Estimates, from a fitted model

Columns: ML-estimated band-gap energy [eV]; ML-estimated atomic volume [Å³]; ML-estimated static permittivity; ML-estimated volume modulus [GPa]; ML-estimated highest phonon frequency [cm⁻¹]
Al0.03Ga1.97O3: 4.99, 10.42, 11.2, 190, 769
As1.94Bi0.06S3: 2.32, 23.6, 12.2, 15, 403
S3 Sn1: 1.96, 22.6, 11.0, 28, 441
Na0.95K0.05B3P2Se10: 2.53, 24.1, 8.4, 20, 789
monoclinic Au1 Cs1 O8 Se2 [P2_1/c]: 2.44, 16.68, 6.3, 21, 920
Li2SnI2Cl4: 2.31, 28.1, 7.6, 15, 368
Ce1 S6 Sc7 Te6: 0.82, 25.1, 21.7, 54, 333
F12 H6 N2 O20 S2: 3.88, 12.60, 4.12, 11, 2623
Mg3Bi [Fm-3m]: 0.21, 25.0, 26.4, 38, 220
orthorhombic Li2Sn0.1CdGe0.9S4 [Pmn2_1]: 3.11, 21.2, 7.8, 46, 442
Hf0.08Ge0.92O2: 4.91, 12.00, 10.9, 110, 924
Al0.1Rh1.9Se3: 0.48, 18.23, 23.4, 120, 315
Nb3 Rb1 Se8: 0.74, 25.9, 18.6, 29, 313
Tl0.8In0.59Sn0.41Se2: 1.46, 28.6, 25.8, 24, 229
K0.9Rb0.1NOF2: 4.17, 16.24, 4.53, 16, 1235
Cs3Nb2Ti3Te14As4: 0.45, 32.0, 33.7, 23, 309